A fitted model's guesses (not first-principles results):

crystal	space group	functional	rigidity modulus [GPa]
Sc8As4Te3	C2/m	ML-r2SCAN meta-GGA	46.8